None of the values below was calculated or measured; each is a machine-learned estimate of what the named method would yield. Some random noise has been added.

Based on ML-DFT-HSE06, the overall binding energy for a complex of one vacancy and three Sb and one Mg on adjoining lattice sites in diamond cubic Si (Fd-3m) (remark: all defects neutral) is estimated at about 6.8 eV.
ML-DFT-HSE06 | a vacancy whose nearest neighbours include one P and three Al in Ge (germanium) (remark: all defects neutral) | overall binding energy | about 2.86 eV
We consider Mg on Ge's site next to vanadium on Ge's site in diamond-cubic Ge (Fd-3m), for which the ML-DFT-HSE06 E_bind (neutral defects, positive means attraction) is 0.9 eV.
Note on the Sr–Hf complex (Sr_Si–Hf_i) in diamond cubic silicon: binding energy (> 0 is attractive) for neutral defects with ML-DFT-HSE06 is 2.9 eV.
With exchange and correlation described by ML-DFT-HSE06, the incremental binding energy (separate cluster and interstitial minus the combined complex, all neutral) for one Na atom in an interstitial position attached to the SeV complex in diamond cubic Si (Fd-3m) is 2.2 eV.
Our ML-DFT-HSE06 estimate of the E_b (isolated defects minus complex) for neutral pair from neutral constituents for the S_Si–W_Si center in diamond cubic Si (Fd3̄m, #227) is 2.3 eV.
The ML-DFT-HSE06 value of the binding energy of the added interstitial for the complex formed when an interstitial Cr atom joins a dopant-vacancy complex of composition C4V in silicon-I (remark: all defects neutral) is 1.96 eV.
The table lists the ML-DFT-HSE06 binding energy Eb (neutral pair from neutral constituents, positive means attraction) for a hydrogen–nickel defect pair (HSi–NiSi) in zinc-blende Si0.5Ge0.5 (chemically ordered alloy) as 0.65 eV.
Result for a vacancy decorated with three Sn and one Bi on adjacent substitutional sites in Si (remark: all defects neutral), ML-DFT-HSE06 level, cumulative binding energy: about 4.3 eV.
The ML-DFT-HSE06 functional places the interstitial binding energy (relative to the existing neutral cluster and a distant neutral interstitial, positive if bound) for the defect in diamond-cubic Ge (Fd-3m) made by adding one Zn atom in an interstitial position to a single Te4V defect at 0.86 eV.
Within ML-DFT-HSE06, the binding energy (positive if they attract) (between neutral defects) for a vacancy of Si next to interstitial S in zinc-blende SiGe (F-43m, an ordered alloy) comes to 3.2 eV.
The predicted pairing energy (energy cost of separating the pair) for neutral defects for fluorine at a substitutional site adjacent to barium at a substitutional site in silicon, using ML-DFT-HSE06, is 3.4 eV.
Here the E_b for neutral pair from neutral constituents (positive means attraction) for Sr on Si's site next to interstitial Zn in zinc-blende SiGe (F-43m, an ordered alloy) is given by ML-DFT-HSE06 as about 3.2 eV.
When a complex of the gold interstitial and the carbon interstitial in diamond cubic Si is treated with ML-DFT-HSE06, the pair binding energy (energy released on pairing) for neutral defects is about 1.2 eV.
Within the ML-DFT-HSE06 approximation, the binding energy (positive if they attract) (between neutral defects) for the complex formed by a Co interstitial defect and an Au interstitial defect in zinc-blende SiGe (an ordered alloy) takes the value about 1.13 eV.
According to ML-DFT-HSE06, the pairing energy (neutral pair from neutral constituents, > 0 is attractive) for vanadium on Si's site next to Y on Si's site in diamond cubic Si (Fd-3m) equals about 3.1 eV.
Turning to the Sc_{Si}–Ni_{i} center in Si, the ML-DFT-HSE06 E_bind for neutral pair from neutral constituents (isolated defects minus complex) amounts to 2.1 eV.
